Approximate values from a learned model for known or invented materials (not first-principles results).

CuZn(110) on an Y-ended YB<sub>2</sub>(11−21) substrate was studied in ML-r2SCAN+rVV10 (remark: this method failed a lab check), where its interfacial work of separation equals 2.27 J/m².

Within ML-DFT-r2SCAN, Al2Hf3 (Cmcm) is found to have a r2SCAN plasma frequency of 3.30 eV.

Within ML-r2SCAN+rVV10 with HSE06 band edges, rhombohedral NaErS<sub>2</sub>(0001) on a trigonal MgBr<sub>2</sub>(0001) substrate (remark: 4f levels left out) is found to have a valence band step from MgBr<sub>2</sub> to NaErS<sub>2</sub> of 4.25 eV.

Within ML-r2SCAN+rVV10 with HSE06 band edges, Cu(111) on LaInO3(100) (orthorhombic perovskite structure) is found to have an electron Schottky barrier of 1.58 eV.

Within ML-DFT-r2SCAN, the V<sub>12</sub>Ge<sub>3</sub>Sb (111) surface (Pmmm) is found to have a surface energy of 2.32 J/m².

Within ML-r2SCAN+rVV10, cubic PbS(100) with an α-SrTa<sub>2</sub>O<sub>6</sub>(100) overlayer, fit 3 (remark: this method failed a lab check) is found to have an interfacial work of separation of 0.54 J/m².

N<sub>S</sub> in Ag<sub>3</sub>BS<sub>3</sub> (Pnma) was studied in ML-DFT-HSE06 (remark: further charges may be stable), where its E(0/-1) - E<sub>VBM</sub> equals 0.34 eV.

Within ML-r2SCAN+rVV10, Mo(110) on Sb2O3(100) (valentinite structure) (remark: this method failed a lab check) is found to have an interfacial work of separation of 1.00 J/m².

Within ML-DFT-r2SCAN, ZnAl<sub>2</sub>SiP<sub>4</sub> (I-42m) is found to have an estimated VBM–CBM gap of 1.77 eV.

NiMg/amorphous HfSiO<sub>4</sub> was studied in ML-DFT-r2SCAN (remark: a learned potential made the glass; this method failed a lab check), where its effective metal work function equals 3.75 eV.

BaGa<sub>2</sub>CoSi (Imm2) was studied in ML-DFT-r2SCAN, where its bulk modulus equals 62 GPa.

Within ML-DFT-r2SCAN, the LiPrZrAlH<sub>4</sub> (11-23) surface (P6<sub>3</sub>/mmc) is found to have a surface energy of 1.10 J/m².

a-Zn–In–Ga–O (15.5 at.% Zn, 15.1 at.% In, 12.5 at.% Ga and 56.9 at.% O) was studied in ML-r2SCAN+rVV10 (remark: a learned potential made the glass), where its ρ equals 5.99 g/cm³.

Within ML-HSE06+SOC, the interface of In<sub>0.5</sub>Ga<sub>0.5</sub>As<sub>0.9375</sub>Sb<sub>0.0625</sub> with Ga<sub>0.0625</sub>In<sub>0.9375</sub>P, pseudomorphic on GaAs(110) (remark: this method failed a lab check) is found to have a conduction band step from In<sub>0.5</sub>Ga<sub>0.5</sub>As<sub>0.9375</sub>Sb<sub>0.0625</sub> to In<sub>0.9375</sub>Ga<sub>0.0625</sub>P of 0.22 eV.

AsAu<sub>3</sub>Ir<sub>4</sub> (P4/mmm) was studied in ML-DFT-PBEsol, where its electron-phonon resistivity at 300 K equals 16.5 μΩ cm.

Within ML-DFT-r2SCAN, the Mn<sub>3</sub>RhGa<sub>4</sub> (011) surface (P2/m) is found to have a work function φ of 4.33 eV.

Within ML-DFT-r2SCAN, crystalline IrPt/amorphous ZrO<sub>2</sub> (remark: a learned potential made the glass; this method failed a lab check) is found to have an effective metal work function of 5.18 eV.

Within ML-r2SCAN with HSE06 band edges, F<sub>O</sub> in diopside-type CaMgGe<sub>2</sub>O<sub>6</sub> (growth conditions giving the lowest defect formation energy) (remark: further charges may be stable) is found to have an E<sub>form</sub> (E<sub>F</sub> at midgap) of 0.28 eV.

Within ML-r2SCAN+U, KRbZnFeF8 (P4/n) (remark: without LO-TO splitting) is found to have a highest optical phonon frequency at Γ of 605 cm⁻¹.

Within ML-r2SCAN+rVV10, Bi<sub>2</sub>Rh<sub>3</sub> (P2<sub>1</sub>2<sub>1</sub>2) is found to have a heat of formation of -0.07 eV per atom.

Within ML-DFT-r2SCAN, a-Si–Ti–O (18.3 at.% Si, 15 at.% Ti and 66.7 at.% O) (remark: a learned potential made the glass) is found to have an ε<sub>s</sub> of 8.4.

ErAu<sub>2</sub> on top of 4H-SiC(0001) was studied in ML-r2SCAN with HSE06 band edges (remark: this method failed a lab check; 4f levels left out), where its electron Schottky barrier equals 1.49 eV.

the Y<sub>2</sub>CuGe<sub>3</sub> (001) surface (Pmm2) was studied in ML-r2SCAN+rVV10, where its surface energy equals 1.23 J/m².

a-Si–Mg–Al–La–O (19.9 at.% Si, 14.8 at.% Mg, 2.3 at.% Al, 1.9 at.% La and 61 at.% O) was studied in an ML model of a learned potential, where its ρ equals 2.81 g/cm³.

amorphous Si67Sr33 oxynitride with 17% N was studied in ML-r2SCAN with HSE06's shift (remark: a learned potential made the glass; this method failed a lab check), where its estimated Tauc optical gap equals 5.46 eV.

the interface of ZnO with Al<sub>0.9375</sub>In<sub>0.0625</sub>N, pseudomorphic on GaN(0001) was studied in ML-HSE06+SOC (remark: this method failed a lab check), where its valence band step from In<sub>0.0625</sub>Al<sub>0.9375</sub>N to ZnO equals 0.62 eV.

Within ML-DFT-r2SCAN, Ca<sub>2</sub>BN<sub>2</sub>H (Pnma) is found to have a shear modulus μ of 29.9 GPa.

Within ML-DFT-r2SCAN, Nb<sub>2</sub>VSn<sub>2</sub>RhO<sub>12</sub> (P-31c) is found to have a bulk modulus of 222 GPa.

Within ML-DFT-r2SCAN, Pb2FeMoO8 (Cmmm) is found to have a heat of formation of -1.43 eV per atom.

the interface of GaP<sub>0.0625</sub>As<sub>0.9375</sub> with In<sub>0.125</sub>Al<sub>0.875</sub>As<sub>0.9375</sub>Sb<sub>0.0625</sub>, pseudomorphic on GaAs(001) was studied in ML-HSE06+SOC (remark: this method failed a lab check), where its conduction band step from GaAs<sub>0.9375</sub>P<sub>0.0625</sub> to In<sub>0.125</sub>Al<sub>0.875</sub>As<sub>0.9375</sub>Sb<sub>0.0625</sub> equals 0.07 eV.

Within ML-r2SCAN+rVV10, Ta(110) on Sn-ended SrSnO3(010) (orthorhombic perovskite structure) (remark: this method failed a lab check) is found to have an interfacial work of separation of 3.85 J/m².

Within ML-r2SCAN+rVV10 with HSE06 band edges, cubic CsF(100) on an orthorhombic Ag<sub>3</sub>AsS<sub>4</sub>(010) substrate is found to have a valence band step from Ag<sub>3</sub>AsS<sub>4</sub> to CsF of -1.57 eV.